Please note that all values here are machine-learned estimates of the indicated method's results, not actual calculations or measurements. Some random noise has been added.

Property: binding energy (cost of moving the two defects far apart, all species neutral); system: a complex of the Na interstitial and a single Li atom replacing Ce at nearest-neighbour separation in CeO2 (Fm-3m); estimated HSE06 value: 3.9 eV.
Going by estimated HSE06, the pairwise binding energy for Be occupying one Zn site directly beside the Co interstitial in ZnS (F-43m) (remark: all defects neutral) should be 0.9 eV.
The value we adopt for the estimated HSE06 binding energy of a pair of adjacent defects in SrTiO3 (I4/mcm) comprising an interstitial Cl atom and an empty Ti lattice site (remark: all defects neutral) is 4.2 eV.
Note that the estimated HSE06 binding energy (cost of moving the two defects far apart, all species neutral) for one Mo atom in an interstitial position and the Fe interstitial side by side in BN (P63/mmc) is 1.66 eV.
Using estimated HSE06, we find that the neutral-pair binding energy (positive when the pair is more stable than its separate neutral parts) for an extra Ni atom between lattice sites next to F at an interstitial site in bixbyite Sc2O3 is 3.3 eV.
